Predictions of a model fitted to DFT for materials that may not exist (not calculations).

Within ML-r2SCAN, Y5Sn3 on GaSb(110) is found to have an interface energy of -0.57 J/m².
Within ML-r2SCAN, the AlP (110)/Rh interface is found to have an interface energy of -0.82 J/m².